A fitted model's guesses for real and hypothetical materials (not calculations):

Zn0.875Mg0.125Se/In0.75Ga0.25P on GaAs(001) by ML-HSE06 with spin–orbit coupling → estimated bandgap of the second layer 1.6 eV